Calculated results with some random noise added

Task: estimate the approximate HSE06 result for the F_O-H_i pair in crystalline InGaZnO4, with Ga and Zn ordered in rows.
Answer: binding energy (positive if they attract) (F_O(+1) + H_i(+1) → F_O–H_i(+2)) -0.02 eV

Q: What does approximate HSE06 give for Al at a site normally held by Ga directly beside one F atom in place of a host O atom in β-Ga2O3 in C2/m?
A: The binding energy in the neutral charge state is -0.2 eV.